# Approximate values from a learned model for real and hypothetical materials

According to ML-r2SCAN+rVV10 with HSE06 band edges, interstitial H in LaMg3Bi3 in R-3 (in the growth that favours it most) (remark: further charges may be stable) has a formation energy (EF = Eg/2) of 1.0 eV.

According to ML-r2SCAN with HSE06 band edges, a Te-on-S antisite defect in Al₃Cu₃Te₅SeS₃ in Cc, no. 9 (Δμ at the growth limit of lowest defect ΔHf) (remark: further charges may be stable) has a formation energy (EF = Eg/2) of 0.0 eV.

According to ML-r2SCAN with HSE06 band edges, Li on Cd's site in Cd3(NbO4)2 in P21/c (in the growth that favours it most) (remark: further charges may be stable) has a formation energy (EF = Eg/2) of 0.7 eV.

According to an ML model of the study of a defect (r2SCAN+rVV10, against HSE06's band edges), a Ti substitutional on S in molybdenum sulfide selenide (MoSeS) in P-3m1, no. 164 (remark: further charges may be stable) has a mid-gap defect formation energy in the most favourable chemical-potential limit of 2.8 eV.

At the ML-r2SCAN+rVV10 with HSE06 band edges level, a Sc substitutional on Zr in HZO (HfZrO₄) in I2₁3, no. 199 (Δμ at the growth limit of lowest defect ΔHf) (remark: further charges may be stable) shows a formation energy (EF = Eg/2) of -0.1 eV.

According to ML-r2SCAN+rVV10 with HSE06 band edges, an Ag vacancy in AgLu₅Se₈ in P-42m, no. 111 (Δμ at the growth limit of lowest defect ΔHf) (remark: further charges may be stable) has a formation energy (EF = Eg/2) of -0.1 eV.

According to an ML model of the study of a defect (r2SCAN, against HSE06's band edges), an Ag substitutional on Ti in Ti₃O₃N₂ in Cmcm, no. 63 (remark: further charges may be stable) has a mid-gap defect formation energy in the most favourable chemical-potential limit of 4.5 eV.

At the ML-r2SCAN+rVV10 with HSE06 band edges level, an As vacancy in CaYAsS in R3m, no. 160 (Δμ at the growth limit of lowest defect ΔHf) (remark: further charges may be stable) shows a formation energy (EF = Eg/2) of -0.2 eV.

According to an ML model of the study of a defect (r2SCAN, against HSE06's band edges), a Ni interstitial in Y₃BiO₆ in R-3, no. 148 (remark: further charges may be stable) has a mid-gap defect formation energy in the most favourable chemical-potential limit of 2.6 eV.

At the ML model of the study of a defect (r2SCAN, against HSE06's band edges) level, a Li interstitial in Ag₃Ge₅P₆ in I-43m, no. 217 (remark: further charges may be stable) shows a mid-gap defect formation energy in the most favourable chemical-potential limit of 1.0 eV.

According to an ML model of the study of a defect (r2SCAN+rVV10, against HSE06's band edges), K on Cd's site in Cs2MgCd2Te4 in Ibam (remark: further charges may be stable) has a mid-gap defect formation energy in the most favourable chemical-potential limit of 0.6 eV.

According to ML-r2SCAN with HSE06 band edges, an O substitutional on P in iron diphosphide (FeP₂) in Pnnm, no. 58 (Δμ at the growth limit of lowest defect ΔHf) (remark: further charges may be stable) has a formation energy (EF = Eg/2) of 2.6 eV.

According to ML-r2SCAN with HSE06 band edges, a Si substitutional on Al in InAlN₂ in Pmc2₁, no. 26 (Δμ at the growth limit of lowest defect ΔHf) (remark: further charges may be stable) has a formation energy (EF = Eg/2) of -0.7 eV.

According to ML-r2SCAN with HSE06 band edges, interstitial Al in Ba2MgGe2O7 in P-421m (in the growth that favours it most) (remark: further charges may be stable) has a formation energy (EF = Eg/2) of 1.8 eV.

At the ML model of the study of a defect (r2SCAN+rVV10, against HSE06's band edges) level, a N interstitial in indium(III) phosphide (InP) in P6₃mc, no. 186 (remark: further charges may be stable) shows a mid-gap defect formation energy in the most favourable chemical-potential limit of 3.7 eV.

According to an ML model of the study of a defect (r2SCAN, against HSE06's band edges), an O-on-N antisite defect in Ti₂ON₂ in P1, no. 1 (remark: further charges may be stable) has a mid-gap defect formation energy in the most favourable chemical-potential limit of -0.9 eV.

At the ML-r2SCAN+rVV10 with HSE06 band edges level, N on Se's site in MoSeO in I-43m (in the growth that favours it most) (remark: further charges may be stable) shows a formation energy (EF = Eg/2) of 1.7 eV.

At the ML-r2SCAN+rVV10 with HSE06 band edges level, Co on Cu's site in Cu2MgGeTe4 in I-42m (in the growth that favours it most) (remark: further charges may be stable) shows a formation energy (EF = Eg/2) of 0.7 eV.

According to ML-r2SCAN+rVV10 with HSE06 band edges, a Pb-on-Cs antisite defect in CsLiPbSe₂ in C2/m, no. 12 (Δμ at the growth limit of lowest defect ΔHf) (remark: further charges may be stable) has a formation energy (EF = Eg/2) of 0.5 eV.

At the ML-r2SCAN with HSE06 band edges level, a Zn-on-Mg antisite defect in MgZnS₂ in P-4m2, no. 115 (Δμ at the growth limit of lowest defect ΔHf) (remark: further charges may be stable) shows a formation energy (EF = Eg/2) of -0.1 eV.

At the ML-r2SCAN with HSE06 band edges level, a N self-interstitial in C₁₅H₁₈N₂O in P-1, no. 2 (Δμ at the growth limit of lowest defect ΔHf) (remark: further charges may be stable) shows a formation energy (EF = Eg/2) of 3.0 eV.

At the ML-r2SCAN with HSE06 band edges level, a Bi self-interstitial in Bi₂O₂(SeO₄) in C2/c, no. 15 (Δμ at the growth limit of lowest defect ΔHf) (remark: further charges may be stable) shows a formation energy (EF = Eg/2) of 4.0 eV.

According to an ML model of the study of a defect (r2SCAN, against HSE06's band edges), Li on Ge's site in GeNb2O6 in C2/c (remark: further charges may be stable) has a mid-gap defect formation energy in the most favourable chemical-potential limit of 0.8 eV.

According to an ML model of the study of a defect (r2SCAN+rVV10, against HSE06's band edges), a N interstitial in molybdenum diselenide (MoSe₂) in R3m, no. 160 (remark: further charges may be stable) has a mid-gap defect formation energy in the most favourable chemical-potential limit of 3.2 eV.